Values estimated by a neural network:

ML-r²SCAN+rVV10 with HSE06 band edges gives rhombohedral Sr$_3$P$_2$O$_8$(0001) deposited on monoclinic ZnSiO$_3$(100) a hole barrier from Sr$_3$P$_2$O$_8$ into ZnSiO$_3$ of 0.22 eV.

ML-r²SCAN+rVV10 with HSE06 band edges gives cubic RbBr(110) deposited on hexagonal Li$_3$P(10$\bar{1}$1) a hole barrier from RbBr into Li$_3$P of -3.56 eV.

ML-r²SCAN+rVV10 with HSE06 band edges gives tetragonal BaO$_2$(001) deposited on orthorhombic LaFeO$_3$(100) a hole barrier from BaO$_2$ into LaFeO$_3$ of 0.17 eV.

ML-r²SCAN+rVV10 with HSE06 band edges predicts that Fm-3m Rb2Se(111) on R-3m YOF(0001) has a hole barrier from Rb$_2$Se into YOF of 3.81 eV.

ML-r²SCAN+rVV10 with HSE06 band edges predicts that rhombohedral CuAlO$_2$(01$\bar{1}$2) deposited on cubic Si(110), fit 2 has a hole barrier from CuAlO$_2$ into Si of -1.34 eV.

ML-r²SCAN+rVV10 with HSE06 band edges predicts that cubic Ca$_3$SnO(110) deposited on tetragonal CuInSe$_2$(110) has a hole barrier from Ca$_3$SnO into CuInSe$_2$ of 1.15 eV.

ML-r²SCAN+rVV10 with HSE06 band edges predicts that P21/c As2S3(010) on R-3m Al4C3(0001) has a hole barrier from As$_2$S$_3$ into Al$_4$C$_3$ of -1.49 eV.

ML-r²SCAN+rVV10 with HSE06 band edges gives Ama2 Sr2SnS4(010) on F-43m BN(110) a hole barrier from Sr$_2$SnS$_4$ into BN of 1.81 eV.

ML-r²SCAN+rVV10 with HSE06 band edges predicts that monoclinic HfZrO$_4$(001) [ferroelectric hafnia (100)] deposited on monoclinic AlGa$_3$N$_4$(010) [wurtzite (11-20)] has a hole barrier from HfZrO$_4$ into AlGa$_3$N$_4$ of -1.48 eV.

ML-r²SCAN+rVV10 with HSE06 band edges gives antiferroelectric PbZrO$_3$(001) deposited on orthorhombic PdSe$_2$(001) a hole barrier from PbZrO$_3$ into PdSe$_2$ of -0.75 eV.

ML-r²SCAN+rVV10 with HSE06 band edges predicts that rhombohedral LaAlO$_3$(10$\bar{1}$4) deposited on tetragonal SnO$_2$(100) has a hole barrier from LaAlO$_3$ into SnO$_2$ of 0.13 eV.

ML-r²SCAN+rVV10 with HSE06 band edges gives Pnnm OsAs2(010) on Fm-3m Rb2PtCl6(111) a hole barrier from OsAs$_2$ into Rb$_2$PtCl$_6$ of 1.48 eV.